| Formula | Symmetry | Case | Method | Remark | Result |
|---|---|---|---|---|---|
| Li2MgGeSe4 | Pmn21 | - | ML-r2SCAN+rVV10 | - | E_f -1.04 eV/atom |
| strontium sulfide | P42/m | vacancy on the S sublattice (VS), under the most favorable growth conditions for the defect | ML-r2SCAN with HSE06 band edges | further charges may be stable | ΔH_f (E_F = E_VBM + E_g/2) -0.56 eV |
| Cs4BaZn2Ga2Te8 | P1 | at 300 K | ML-r2SCAN+rVV10 | - | κ_lat without phonon-isotope scattering 0.33 W/m-K |
| TaAl3/InGaP2 (001) metal-semiconductor junction | - | - | ML-r2SCAN with HSE06 band edges | this method failed a lab check | Φ_Bn 0.63 eV |
| yttrium oxide | P-1 | O vacancy migration, ion charge: -2, path: the easiest | ML-r2SCAN on a learned potential's paths | - | barrier height for migration 0.81 eV |
| PbAs2Te4 | P21/m | (010) facet, from the bulk band edges | ML-r2SCAN meta-GGA | - | E_vac − E_VBM 4.86 eV |
| BiGaAl2S6 | C2/c | 300 K | ML-r2SCAN+rVV10 | - | κ_lat without phonon-isotope scattering 1.18 W/m-K |
| AgCdGaTe3 | Cm | vacancy on the Ag sublattice (VAg) | ML-r2SCAN+rVV10 with HSE06 band edges | further charges may be stable | (1-/0) level relative to the valence band maximum 0.05 eV |